Estimates from a network trained on simulations for real and hypothetical materials (not calculations):

an ML model of a dielectric-dependent hybrid + spin-orbit coupling run on β-AlGaO3/β-(AlxIn1−x)2O3 (x = 0.75) heterostructure, strained to β-Al0.5Ga1.5O3 (010) (remark: this method failed a lab check) finished: valence band offset Ev(first layer) − Ev(second layer) = 0.23 eV
ML-r²SCAN run on W2MoTe6 [Ibam] finished: predicted band gap = 0.88 eV
ML-r2SCAN+rVV10 run on LuSeCl [Pmmn] finished: electron effective mass = 0.76 mₑ
ML-r2SCANh run on Ga2LaN3 [P-42m] (remark: without LO-TO splitting) finished: highest Γ-point phonon frequency = 713 cm^-1